At the ML-r2SCAN level, CeScC (I4/mmm) shows a mean sound speed of 3.02 km/s.
According to ML-r2SCAN, Si₈Ge₄Pt₁₅Rh₅ (P-1) has a mean sound speed of 2.57 km/s.
According to ML-r²SCAN+rVV10, Fr₂Cs₂CdCl₆ (P1) has a mean sound speed of 1.43 km/s.
At the ML-r2SCAN level, PdInF₅ (P6₃/mmc) shows a mean sound speed of 2.59 km/s.
According to ML-r2SCAN, Y₈TiSi₇O₂₈ (P1) has a mean sound speed of 4.19 km/s.
At the ML-r2SCAN level, PtC (R3m) shows a mean sound speed of 2.77 km/s.
According to ML-r2SCAN, Mg₁₆AlNi₃Au₁₂ (P-6m2) has a mean sound speed of 2.18 km/s.
According to ML-r²SCAN+rVV10, Sr₂RhSi (Pbca) has a mean sound speed of 2.17 km/s.
According to ML-r2SCAN, ScWMoIr (F-43m) has a mean sound speed of 3.27 km/s.
At the ML-r²SCAN+U level, Cr₂AlSbO₆ (R3) shows a mean sound speed of 4.79 km/s.
At the ML-r²SCAN+U level, Ca₄MgCr₃O₁₂ (P-1) shows a mean sound speed of 5.40 km/s.
At the ML-r2SCAN level, AsGaCr₂S₆ (R3c) shows a mean sound speed of 3.42 km/s.
At the ML-r2SCAN level, MgRu₂Al₃ (P4/mmm) shows a mean sound speed of 4.38 km/s.
According to ML-r2SCAN, Mg₄TlBi₂Ru₆Pt (P3m1) has a mean sound speed of 2.56 km/s.
At the ML-r2SCAN level, RbBrF₄ (I4/mcm) shows a mean sound speed of 1.56 km/s.
At the ML-r2SCAN level, Rh₂AuGe₄ (R-3m) shows a mean sound speed of 1.97 km/s.
At the ML-r2SCAN level, TaIrAl (P-62m) shows a mean sound speed of 3.00 km/s.
At the ML-r2SCAN level, CaLaAl2Si2 (P-3m1) shows a mean sound speed of 4.19 km/s.
According to ML-r2SCAN, Sr₂Au₇O₁₈ (P-1) has a mean sound speed of 2.05 km/s.
According to ML-r2SCAN, CuZrRhO₄ (Imma) has a mean sound speed of 3.07 km/s.
At the ML-r2SCAN level, TmNi₂In (Fm-3m) shows a mean sound speed of 2.53 km/s.
According to ML-r2SCAN, InGaAg₂Ge₂ (C2) has a mean sound speed of 1.90 km/s.
According to ML-r2SCAN, MgTiN₂ (I4₁/amd) has a mean sound speed of 6.98 km/s.
According to ML-r2SCAN, Ba₃₅Sr₅U₂₄Fe₁₆ (Cmcm) has a mean sound speed of 1.48 km/s.
At the ML-r2SCAN level, Ca3LaZn4 (P4/mmm) shows a mean sound speed of 2.70 km/s.
According to ML-r2SCAN, Mg2RhSi (P63/mmc) has a mean sound speed of 4.30 km/s.
According to ML-r2SCAN, MgCoPdP₂ (P4/nmm) has a mean sound speed of 2.99 km/s.
According to ML-r2SCAN, Mo₂Ni₃ (I4/mmm) has a mean sound speed of 3.60 km/s.
According to ML-r2SCAN, Zr₄MnSi₃ (Pmm2) has a mean sound speed of 4.21 km/s.
At the ML-r2SCAN level, Ag₄Sc₇ (C2/m) shows a mean sound speed of 2.82 km/s.
According to ML-r2SCAN, CaPt₂GaAl (Amm2) has a mean sound speed of 2.09 km/s.
At the ML-r²SCAN+rVV10 level, C₂₈H₁₈Ni₂N₄O₁₆S₂ (P-1) shows a mean sound speed of 2.54 km/s.